- Y9Ti3N13 in R3, neutral N vacancy, N-rich: ML-DFT (r2SCAN) formation energy 2.44 eV